Estimated by a model fitted to DFT

According to ML-predicted HSE06, a nearest-neighbor pair of lutetium in place of one hafnium atom and lithium substituting for hafnium in baddeleyite-type HfO2 (remark: shallow levels aren't counted) has a (-2/-4) level measured from the valence band maximum of 2.11 eV.
According to surrogate HSE06, the nearest-neighbour pair of the Te_O substitutional defect and Li on the Al sublattice in α-Al2O3 (remark: shallow levels aren't counted) has an energy of the +3/+2 transition above the valence band top of 1 eV.
According to ML-predicted HSE06, the Au_Si substitutional defect with a single Be interstitial as its nearest neighbour in diamond cubic Si has a binding energy, neutral complex from neutral partners of 1.34 eV.